Estimates for ideal, clean interfaces

At the ML-estimated r2SCAN+rVV10 level, monoclinic Ta6S(001) deposited on tetragonal Ti5Se4(110) shows an ideal work of separation (W_sep) of 2.49 J m-2.
According to ML-estimated r2SCAN+rVV10, monoclinic Ga2Se3(010) deposited on rock-salt KH(110) has an ideal work of separation (W_sep) of 1.18 J m-2.
At the ML-estimated r2SCAN+rVV10 level, C2/m NbSb2(10-1) on Pm-3m ScPt3(111) shows an ideal work of separation (W_sep) of 2.25 J m-2.
According to ML-estimated r2SCAN+rVV10, the Zr(0001)–TaSi2(11−21) (C40 structure) interface (remark: this method has passed no lab check, and failed one on pairs that react) has a separation work of 4.11 J m-2.
At the ML-estimated r2SCAN+rVV10 level, δ-Ni2Si(100) deposited on monoclinic TaON(100) (remark: this method failed a lab check: work of separation) shows an ideal work of separation (W_sep) of 1.44 J m-2.
According to ML-estimated r2SCAN+rVV10, tetragonal CrO2(100) deposited on tetragonal MnF2(110) (remark: this method failed a lab check: work of separation) has an ideal work of separation (W_sep) of 1.05 J m-2.
According to ML-estimated r2SCAN+rVV10, orthorhombic Rb2PtS2(001) deposited on rhombohedral CaCO3(10-14) has an ideal work of separation (W_sep) of 0.34 J m-2.
According to ML-estimated r2SCAN+rVV10, rhombohedral CrI3(0001) deposited on orthorhombic SrGa2Te4(110) has an ideal work of separation (W_sep) of 0.25 J m-2.